Estimates for ideal, clean interfaces

- cubic BAs(110)/rock-salt KI(110) interface: ML-r2SCAN+rVV10 work of separation 0.43 J/m²
- Fm-3m TaN(100) on Pbca HfO2(001): ML-r2SCAN+rVV10 (remark: this method failed a lab check: work of separation) work of separation 2.23 J/m²
- orthorhombic Pd$_{3}$S(111)/cubic ScAl$_{3}$(100) interface: ML-r2SCAN+rVV10 work of separation 4.29 J/m²
- tetragonal Hf$_{2}$Si(001)/rhombohedral Ni$_{3}$Se$_{2}$(10$\bar{1}$1) interface: ML-r2SCAN+rVV10 work of separation 3.45 J/m²
- α-V$_{2}$C(110)/cubic MgPd(110) interface: ML-r2SCAN+rVV10 work of separation 3.05 J/m²
- cubic ZrRu(100)/rhombohedral BaNiF$_{6}$(10$\bar{1}$0) interface: ML-r2SCAN+rVV10 (remark: this method failed a lab check: work of separation) work of separation 5.78 J/m²
- orthorhombic Mo$_{2}$C(010)/cubic Na$_{2}$S(111) interface: ML-r2SCAN+rVV10 (remark: this method failed a lab check: work of separation) work of separation 0.99 J/m²
- hexagonal TiSe(10$\bar{1}$0)/tetragonal NiF$_{2}$(100) interface: ML-r2SCAN+rVV10 (remark: this method failed a lab check: work of separation) work of separation 0.44 J/m²
- CoAl(110) in contact with MoN(10$\bar{1}$1) (δ-MoN structure): ML-r2SCAN+rVV10 (remark: this method has passed no lab check, and failed one on pairs that react) work of separation 3.8 J/m²
- Fm-3m Mg2Si(111) on R-3m TlSbTe2(0001): ML-r2SCAN+rVV10 work of separation 0.54 J/m²
- TiAl(101) in contact with GeO$_{2}$(101) (rutile structure): ML-r2SCAN+rVV10 (remark: this method failed a lab check: a work of adhesion's change between two substrates) work of separation 5.02 J/m²
- fcc Ag(100)/tetragonal FePd(101) interface: ML-r2SCAN+rVV10 work of separation 2.63 J/m²
- bcc Li(110)/cubic V$_{3}$Sn(110) interface: ML-r2SCAN+rVV10 work of separation 2.14 J/m²
- cubic LuMg(100)/monoclinic NbAs$_{2}$(20$\bar{1}$) interface: ML-r2SCAN+rVV10 work of separation 3.23 J/m²
- B2 HoMg(100)/tetragonal TiGa$_{3}$(112) interface: ML-r2SCAN+rVV10 work of separation 2.69 J/m²
- P63/mmc Hf(10-10) on Im-3m Ta(100): ML-r2SCAN+rVV10 work of separation 4.22 J/m²
- cubic MgTe$_{2}$(100)/cubic MnS(100) interface: ML-r2SCAN+rVV10 work of separation 0.49 J/m²
- cubic MgAg(100)/tetragonal Mo$_{5}$Si$_{3}$(100) interface: ML-r2SCAN+rVV10 work of separation 2.64 J/m²
- tetragonal ZnSnP$_{2}$(100)/tetragonal SrWO$_{4}$(001) interface: ML-r2SCAN+rVV10 work of separation 0.44 J/m²
- CuZn(110) in contact with PbF$_{2}$(111) (fluorite structure): ML-r2SCAN+rVV10 (remark: this method failed a lab check: a work of adhesion's change between two substrates) work of separation 0.57 J/m²
- Nb(110) in contact with CoSi(110) (FeSi structure): ML-r2SCAN+rVV10 (remark: this method has passed no lab check, and failed one on pairs that react) work of separation 3.91 J/m²
- fcc Cu(111)/antiperovskite K$_{3}$OI(100) interface: ML-r2SCAN+rVV10 (remark: this method failed a lab check: work of separation) work of separation 1.02 J/m²
- hexagonal Pd$_{2}$Si(11$\bar{2}$1)/fcc Pb(100) interface: ML-r2SCAN+rVV10 work of separation 1.54 J/m²
- L12 Ni$_{3}$Si(110)/half-Heusler LiAlGe(110) interface: ML-r2SCAN+rVV10 (remark: this method failed a lab check: work of separation) work of separation 3.53 J/m²